Estimated by a model fitted to DFT

| formula | system | functional | remark | result |
|---|---|---|---|---|
| monoclinic HfO2 | Ba_Hf-Hf_i | ML-estimated DFT-HSE06 | shallow levels aren't counted | (+4/+2) defect level above the top of the valence band 0.53 eV |
| monoclinic ZrO2 | Se_O-O_i | estimated DFT-HSE06 | shallow levels aren't counted | (0/-2) defect level above the top of the valence band 2.79 eV |